Properties predicted by machine learning:

Q: What does ML-DFT-r2SCAN give for hexagonal CuMgAs (space group P63mc, hexagonal)?
A: The bulk modulus is 86 GPa.

Q: What does ML-DFT-r2SCAN give for MgAu on ZnS(001)?
A: The interface energy is 0.06 J/m².